A fitted model's guesses for possibly hypothetical materials.

* Ce3TlO3 (0 1 0) [C2/m]: ML-r²SCAN electron work function 2.56 eV
* amorphous Al38As33Sr29 oxynitride with 16% N: an ML model of a learned potential mass density 3.80 g cm⁻³
* AuInSn2 [Cmcm]: ML-r²SCAN bulk resistivity at room temperature 27.1 μΩ cm
* K3Tl3PbO8 [P2_13]: ML-r²SCAN effective hole mass 5.2 m₀
* a-GaGeSe (atomic ratio Ga:Ge:Se = 23:6:71): ML-r²SCAN+rVV10 (remark: a learned potential made the glass) mass density 4.49 g cm⁻³
* MgAl2SiAs4 [I-42m]: ML-r²SCAN+rVV10 directionally averaged lattice thermal conductivity κ_l at 300 K for a monoisotopic composition (Peierls–Boltzmann equation, r2SCAN) 34 W/mK
* CaAu2In2 [Ccc2], one indium and one gold atom with their lattice sites swapped, charge: 0: ML-r²SCAN site-exchange energy for two neighboring atoms 0.69 eV
* amorphous ZrO2 with a crystalline CdTi metal gate, interfacial oxygen 2 nm⁻²: ML-r²SCAN (remark: a learned potential made the glass; this method failed a lab check) Φ_m,eff 3.63 eV
* CaFe4S7 [Pmn21], (010) surface: ML-r²SCAN ionization potential 5.87 eV
* SrMgSnS3 [P-62m]: ML-r²SCAN electron effective mass m* 0.43 m₀
* Sr4Mg9SiP3N7 [P-1], at a temperature of 300 K: ML-r²SCAN κ_L (isotopically pure) 3.3 W/mK
* Lu6FeSb2 (11-21) [P-62m]: an ML model of the study of adsorption in HSE06 (starting from r²SCAN's structures) E_ads(O) from HSE06 -3.75 eV
* Zr9Sc4Br3N15 [R-3m]: ML-HSE predicted band gap E_g 1.63 eV
* a-B24.6Si11.5P1.1O62.8: ML-r²SCAN with HSE06's shift (remark: a learned potential made the glass; this method failed a lab check) predicted Tauc gap 8.08 eV
* Na3Y4Bi2Se9Cl3 [P2_1/m], chlorine monovacancy (V_Cl), in the growth regime where the defect forms most readily: ML-r²SCAN+rVV10 with HSE06 band edges (remark: further charges may be stable) defect formation energy E^f for a mid-gap Fermi level 0.96 eV
* amorphous Mg0.6Ti0.4O1.4/4H-SiC interface: ML-r²SCAN with hybrid band edges (remark: a learned potential made the glass; this method failed a lab check) conduction-edge offset (Mg0.6Ti0.4O1.4 relative to 4H-SiC) -0.03 eV
* Ni3MoO6 [C2/m], nickel vacancy hopping, ion charge: 3, path: the easiest: ML-r²SCAN on a learned potential's paths migration energy 1.14 eV
* RbNbS2 [P6_3/mmc]: ML-r²SCAN rigidity modulus 48.6 GPa
* epsilon-thulium(III) sulfide: ML-r²SCAN static dielectric constant κ 14.4
* (Dy,Yb)O_x-inserted amorphous SiO2/HfO2 (inserted cations: 50% Dy, 50% Yb): ML-r²SCAN (remark: a learned potential made the glass; this method failed a lab check; the HfO2 is largely crystalline) threshold voltage shift ΔV_th -0.339 V
* amorphous SiO2/HfO2 with an oxide layer of 50% Ge and 50% Tm, at 10.9×10¹⁴ cations/cm²: ML-r²SCAN (remark: a learned potential made the glass; this method failed a lab check; the HfO2 is largely crystalline) threshold voltage shift ΔV_th -0.130 V
* CrB on top of Ge(111): ML-r²SCAN with HSE06 band edges (remark: this method failed a lab check) n-type barrier height 0.61 eV
* BaPbTi2O6 [P42/mnm]: ML-r²SCAN effective hole mass 0.91 m₀
* NaxAg1−xNbO3 (x = 0.5)–SrHfO3 heterointerface on Ba0.5Sr0.5Sn0.25Ge0.75O3(001): an ML model of a dielectric-dependent hybrid + SOC (remark: this method failed a lab check) CBO (SrHfO3 − Na0.5Ag0.5NbO3) 2.71 eV